Estimates, from a fitted model

For each compound: ML-estimated ΔH_f [eV/atom]; ML-estimated mean atomic volume [Å³]
FeBrO -1.25 18.41
Ca(HSeO3)2 -1.48 13.06
Rb2NaLuCl6 -2.44 29.1
monoclinic LiReCl4O2 [No. 14] -1.27 21.9
Ta3FO4 -2.64 12.09
Cd2Sn -0.01 25.5
Cu3NiF8 -1.97 11.41
PrB2 -0.56 13.35
CaFe4O7 -1.99 11.23
orthorhombic Rh2Se3 [No. 60] -0.46 17.84
hexagonal Cs3P [No. 185] -0.38 44.8
Mg0.06Zn0.94F2 -2.72 11.51
CaAuBr5 -1.09 31.5
Cs3NdSmI9 -1.73 46.4
Fe4Al11 -0.27 14.18
Gd2SiCoO6 -3.17 11.28
Er3Bi5O12 -2.26 15.75
Bi4Se5 -0.30 29.4
Cs2AgGdCl6 -2.17 30.9
HoYbO3 -3.86 13.52
CaFe3P3 -0.72 14.45
LiP2 -0.48 18.10
Cs3Gd2Cr2Br15 -1.76 34.3
NiAg2 0.13 14.97
BaBi2F8 -2.87 15.26
LaAl8Zn4 -0.25 17.68
Ba2Au -0.52 43.2
As3Er -0.76 21.0
Li9Rh4NO9 -1.55 9.06
Ta3.1Sb0.9 -0.21 18.29
BaSc2PbS5 -1.87 23.3
Nb3Pd -0.18 17.10